Estimated by a model fitted to DFT

formula; symmetry; case; theory; binding energy for N_O(-1) + Li_i(-1) → N_O–Li_i(-2) [eV]
alpha-Al2O3; R-3c; complex of a N_O substitution and a Li_i interstitial; estimated HSE06; 0.03